Neural-network predictions for known or invented materials (not simulated directly).

Within an ML model of the study of a defect (r²SCAN, against HSE06's band edges), interstitial Au in B4C (space group Cm) (remark: further charges may be stable) is found to have a defect's formation energy in mid-gap, under the growth that favours it of 8.63 eV.
Lu(Ir) in SrCa₃IrO₆ (space group C2) (under the most favorable growth conditions for the defect) was studied in ML-r²SCAN with HSE06 band edges (remark: further charges may be stable), where its formation energy with Fermi level in mid gap equals 1.17 eV.
Hf(Ta) in RbTaO₃ (space group C2/m) (under the most favorable growth conditions for the defect) was studied in ML-r²SCAN with HSE06 band edges (remark: further charges may be stable), where its formation energy with Fermi level in mid gap equals -0.23 eV.
O(N) in Sr₂TaN₃ (space group C2/c) (under the most favorable growth conditions for the defect) was studied in ML-r²SCAN with HSE06 band edges (remark: further charges may be stable), where its formation energy with Fermi level in mid gap equals -0.09 eV.
Baᵢ in Ba₆SiO₈ (space group Fm-3m) (under the most favorable growth conditions for the defect) was studied in ML-r²SCAN with HSE06 band edges (remark: further charges may be stable), where its formation energy with Fermi level in mid gap equals 0.20 eV.
Within ML-r²SCAN with HSE06 band edges, Tm(Ca) in stillwellite-type CaBPO₅ (under the most favorable growth conditions for the defect) (remark: further charges may be stable) is found to have a formation energy with Fermi level in mid gap of 0.89 eV.
Within ML-r²SCAN with HSE06 band edges, Hᵢ in BaMg₃(CO₃)₄ (space group R32) (under the most favorable growth conditions for the defect) (remark: further charges may be stable) is found to have a formation energy with Fermi level in mid gap of 1.78 eV.
Within ML-r²SCAN+rVV10 with HSE06 band edges, Sn(Sb) in Ga₄AlSb₅ (space group R3m) (under the most favorable growth conditions for the defect) (remark: further charges may be stable) is found to have a formation energy with Fermi level in mid gap of 0.16 eV.
Within an ML model of the study of a defect (r²SCAN, against HSE06's band edges), Hᵢ in Zn₂SnO₄ (space group C2/m) (remark: further charges may be stable) is found to have a defect's formation energy in mid-gap, under the growth that favours it of -0.33 eV.
Within ML-r²SCAN with HSE06 band edges, Pbᵢ in PbTiO₄ (space group Pbca) (under the most favorable growth conditions for the defect) (remark: further charges may be stable) is found to have a formation energy with Fermi level in mid gap of 1.23 eV.
V(N) in BaSi₂Te₂N₂ (space group Pbcn) (under the most favorable growth conditions for the defect) was studied in ML-r²SCAN with HSE06 band edges (remark: further charges may be stable), where its formation energy with Fermi level in mid gap equals 2.60 eV.
Within an ML model of the study of a defect (r²SCAN+rVV10, against HSE06's band edges, with one trapped carrier's self-interaction removed), Be on As's site in As2Se3 (space group P21/c) (remark: further charges may be stable) is found to have a defect's formation energy in mid-gap, under the growth that favours it of 0.97 eV.
Within ML-r²SCAN with HSE06 band edges, Bi(La) in Zn₂LaBiO₆ (space group C2/m) (under the most favorable growth conditions for the defect) (remark: further charges may be stable) is found to have a formation energy with Fermi level in mid gap of 0.56 eV.
Ga(S) in TeSO₄ (space group Cc) was studied in an ML model of the study of a defect (r²SCAN, against HSE06's band edges, with one trapped carrier's self-interaction removed) (remark: further charges may be stable), where its defect's formation energy in mid-gap, under the growth that favours it equals 1.50 eV.
Within ML-r²SCAN with HSE06 band edges, C vacancy in Y4C3 (space group I-43d) (in the growth that favours it most) (remark: further charges may be stable) is found to have a formation energy with Fermi level in mid gap of 0.91 eV.
Within ML-r²SCAN with HSE06 band edges, P(Si) in delta-SrSiO₃ (under the most favorable growth conditions for the defect) (remark: further charges may be stable) is found to have a formation energy with Fermi level in mid gap of 0.10 eV.
Mg(Al) in InAl₂P₃ (space group Cc) (under the most favorable growth conditions for the defect) was studied in ML-r²SCAN with HSE06 band edges (remark: further charges may be stable), where its formation energy with Fermi level in mid gap equals 0.54 eV.
Zn(Si) in Bi₁₂SiO₂₀ (space group I23) was studied in an ML model of the study of a defect (r²SCAN, against HSE06's band edges) (remark: further charges may be stable), where its defect's formation energy in mid-gap, under the growth that favours it equals 0.45 eV.
V(Ag) in AgAsSe (space group Pna2₁) (under the most favorable growth conditions for the defect) was studied in ML-r²SCAN with HSE06 band edges (remark: further charges may be stable), where its formation energy with Fermi level in mid gap equals 0.21 eV.
Mg(Cu) in Cu₂Zr₂O₅ (space group Immm) (under the most favorable growth conditions for the defect) was studied in ML-r²SCAN with HSE06 band edges (remark: further charges may be stable), where its formation energy with Fermi level in mid gap equals 1.62 eV.
Within ML-r²SCAN+rVV10 with HSE06 band edges, N on Se's site in GeMgSe2 (space group Pna21) (in the growth that favours it most) (remark: further charges may be stable) is found to have a formation energy with Fermi level in mid gap of 1.59 eV.
Hᵢ in BaTa₂Cu₇Hg₇F₆₁ (space group P-1) (under the most favorable growth conditions for the defect) was studied in ML-r²SCAN with HSE06 band edges (remark: further charges may be stable), where its formation energy with Fermi level in mid gap equals -0.27 eV.
Within ML-r²SCAN+rVV10 with HSE06 band edges, Pb(Bi) in Bi₂Te₂Se (space group R-3m) (under the most favorable growth conditions for the defect) (remark: further charges may be stable) is found to have a formation energy with Fermi level in mid gap of 0.19 eV.
Cᵢ in MgZnO₂ (space group P4/mmm) was studied in an ML model of the study of a defect (r²SCAN, against HSE06's band edges) (remark: further charges may be stable), where its defect's formation energy in mid-gap, under the growth that favours it equals 5.73 eV.